Estimates, from a fitted model

# ML-estimated band gap energy [eV]; ML-estimated formation enthalpy [eV/atom]; ML-estimated Debye temperature [kelvins]
Cu₂GeSe₂.₇S₀.₃ is 0.99, -0.30, 254
SrAl6P4O20 [P-1] is 7.84, -3.14, 685
La₂P₂ClO₉ is 6.80, -3.08, 414
TlGaO2 is 3.16, -1.57, 242
Sr₃YbB₂.₈₅Bi₀.₁₅O₉ is 3.66, -3.22, 422
Ba0.95Gd0.05TiO3 is 3.26, -3.47, 422
NiIn₂Se₄ is 0.97, -0.56, 184
Mg₀.₃₁Mn₀.₆₉GeN₂ is 2.69, -0.53, 557